Q: What does ML-r2SCAN meta-GGA give for LiTa9Ti3Fe12Rh3 (space group R3m, rhombohedral)?
A: The formation enthalpy is -0.2 eV per atom.

Q: What does ML-r2SCAN+rVV10 give for Au(001) deposited on HfSi2(111) (remark: this method failed a lab check)?
A: The work of separation W_sep is 2.5 J/m2.